Estimates for ideal, clean interfaces

## NbC(100) with a Tb(0001) overlayer
ML-predicted r²SCAN+rVV10 results
work of separation: 2.8 J m⁻²

## CaCl₂(110) with a ZrSe₂(0001) overlayer
ML-predicted r²SCAN+rVV10 results
work of separation: 0.1 J m⁻²

## Rh(111) with a ThP(100) overlayer
ML-predicted r²SCAN+rVV10 results
work of separation: 3.6 J m⁻²

## Ga₂Se₃(010) with a NdPO₄(010) overlayer
ML-predicted r²SCAN+rVV10 results
work of separation: 0.5 J m⁻²

## ZrSi₂(021) with a Co₂Si(101) overlayer
ML-predicted r²SCAN+rVV10 results
work of separation: 4.2 J m⁻²

## TiPtGe(110) with a ThCl₄(101) overlayer
ML-predicted r²SCAN+rVV10 results
work of separation: 0.9 J m⁻²

## R-3m Bi(01-12) on P63/mcm Zr5Al3C(10-11)
ML-predicted r²SCAN+rVV10 results
work of separation: 2.1 J m⁻²

## ScF₃(100) with a HgF₂(110) overlayer
ML-predicted r²SCAN+rVV10 results
work of separation: 0.9 J m⁻²

## Li₂O(111) with an AuZn(111) overlayer
ML-predicted r²SCAN+rVV10 results
remark: this method failed a lab check: work of separation
work of separation: 0.8 J m⁻²

## Sr(001) bonded to rock salt-structured NbC(110)
ML-predicted r²SCAN+rVV10 results
remark: this method has passed no lab check, and failed one on pairs that react
work of separation: 2.4 J m⁻²

## I4mm BaSrTi2O6(100) [perovskite (110)] on Fm-3m NaCl(110)
ML-predicted r²SCAN+rVV10 results
work of separation: 0.6 J m⁻²

## P42/mnm TiO2(100) on P63/mmc Sc2O2S(0001)
ML-predicted r²SCAN+rVV10 results
work of separation: 1 J m⁻²